Surrogate-model predictions

4H-SiC, Ga occupying one Si site in the first coordination shell of an extra Na atom between lattice sites; estimated HSE06; binding energy (positive if they attract) (Fermi level at the valence band's top) 0.44 eV
AlAs in F-43m, Sr_Al–V_Al complex, q = -4, zinc-blende; ML-HSE06; migration energy 2.3 eV